Machine-learning estimates, not calculations

1. zinc-blende gallium monoarsenide in F$\bar{4}$3m, Sn substituting for Ga next to a Na interstitial: surrogate HSE complex binding energy ((Sn$_{\mathrm{Ga}}$-Na$_{\mathrm{i}}$)$^{2+}$ formed from Sn$_{\mathrm{Ga}}^{+}$ + Na$_{\mathrm{i}}^{+}$, > 0 is attractive) -0.31 eV
2. zinc-blende ZnSe, Pt$_{\mathrm{i}}$ diffusion, q = 0: ML-r²SCAN migration barrier 0.71 eV
3. baddeleyite-type hafnium(IV) oxide, Ti substituting for Hf next to a Mn interstitial: ML-HSE complex binding energy ((Ti$_{\mathrm{Hf}}$-Mn$_{\mathrm{i}}$)$^{+}$ formed from Ti$_{\mathrm{Hf}}^{0}$ + Mn$_{\mathrm{i}}^{+}$, > 0 is attractive) 0.63 eV
4. elemental silicon-I, F interstitial next to a Na interstitial: estimated HSE (remark: shallow levels aren't counted) (2+/0) transition level above the valence band 0.32 eV
5. Si2N2O in Cmc21, Ca on Si's site next to a vacancy of N: ML-estimated HSE (remark: shallow levels aren't counted) (2-/3-) triple acceptor level above the valence band 5.66 eV
6. ZrO2 in P21/c, Ni migration by the interstitial mechanism, monoclinic, charge +1: surrogate r²SCAN migration barrier 2.5 eV
7. α-aluminum(III) oxide, B substituting for Al next to Nb substituting for Al: estimated HSE complex binding energy ((B$_{\mathrm{Al}}$-Nb$_{\mathrm{Al}}$)$^{3-}$ formed from B$_{\mathrm{Al}}^{2-}$ + Nb$_{\mathrm{Al}}^{-}$, > 0 is attractive) 1.03 eV
8. β-Si3N4 in P63/m, C on N's site next to C on Si's site: ML-HSE complex binding energy ((C$_{\mathrm{N}}$-C$_{\mathrm{Si}}$)$^{3-}$ formed from C$_{\mathrm{N}}^{-}$ + C$_{\mathrm{Si}}^{2-}$, > 0 is attractive) 0.03 eV
9. 4H-carborundum in P6$_3$mc, Ga substituting for Si next to Zr substituting for Si: ML-HSE complex binding energy ((Ga$_{\mathrm{Si}}$-Zr$_{\mathrm{Si}}$)$^{0}$ formed from Ga$_{\mathrm{Si}}^{0}$ + Zr$_{\mathrm{Si}}^{0}$, > 0 is attractive) 0.08 eV
10. wurtzite GaN in P63mc, C on Ga's site next to interstitial Ga: ML-predicted HSE (remark: shallow levels aren't counted) (+/0) donor level above the valence band 2.88 eV
11. cuprite red copper oxide, B$_{\mathrm{i}}$ diffusion, q = -1: ML-predicted r²SCAN migration barrier 1.22 eV
12. HfZrO4 in Pc, Mn on Hf's site next to S on O's site, an ordered alloy: surrogate HSE complex binding energy ((Mn$_{\mathrm{Hf}}$-S$_{\mathrm{O}}$)$^{+}$ formed from Mn$_{\mathrm{Hf}}^{-}$ + S$_{\mathrm{O}}^{2+}$, > 0 is attractive) 1.82 eV